Formula & Method & Remark & E_c − E_F at the interface [eV] \\
\hline
monolayer arsenene on Pd(110) & ML-r2SCAN+rVV10 with HSE06 band edges & this method failed a lab check & 1.0 \\